Estimates from a network trained on simulations for materials that may not exist (not calculations):

ML-r2SCAN+rVV10 run on Zn8H16Br2S2Se (Aea2) finished: estimated energy gap = 3.68 eV